# ML estimates for real and hypothetical materials

Zr2ScPd9 in P4/mmm
functional: ML-r2SCAN meta-GGA
absorptive part of the interband relative permittivity at 0.75 eV: 3.36

BaSc9Cu2TcSn3 in C222
functional: ML-r2SCAN meta-GGA
absorptive part of the interband relative permittivity at 0.75 eV: 36.8

HfIr6Sn in #123
functional: ML-r2SCAN meta-GGA
absorptive part of the interband relative permittivity at 0.75 eV: 46.5

La3Au2Si3 in I4mm
functional: ML-r2SCAN meta-GGA
absorptive part of the interband relative permittivity at 0.75 eV: 32.3

LaCuPd6Pt in R-3m
functional: ML-r2SCAN meta-GGA
absorptive part of the interband relative permittivity at 0.75 eV: 56

Au5SnSb in P4/mmm
functional: ML-r2SCAN meta-GGA
absorptive part of the interband relative permittivity at 0.75 eV: 62

Ca5Ni2P in #140
functional: ML-r2SCAN meta-GGA
absorptive part of the interband relative permittivity at 0.75 eV: 24.9

ErSeSn in P-62m
functional: ML-r2SCAN meta-GGA
absorptive part of the interband relative permittivity at 0.75 eV: 9.7

STi2 in #12
functional: ML-r2SCAN meta-GGA
absorptive part of the interband relative permittivity at 0.75 eV: 41.4

NiP2RuSc in #119
functional: ML-r2SCAN meta-GGA
absorptive part of the interband relative permittivity at 0.75 eV: 43.2

In4Sc7 in #187
functional: ML-r2SCAN meta-GGA
absorptive part of the interband relative permittivity at 0.75 eV: 37.1

Y3ScNi2 in Pmc21
functional: ML-r2SCAN meta-GGA
absorptive part of the interband relative permittivity at 0.75 eV: 36.5